Neural-network predictions for real and hypothetical materials (not first-principles results).

ML-r2SCAN gives Ca3(SO4)3·2H2O (No. 5) an effective mass of holes of 17.0 mₑ.
ML-r2SCAN predicts that InFeCuAu2O7 (No. 15) has an effective mass of holes of 3.6 mₑ.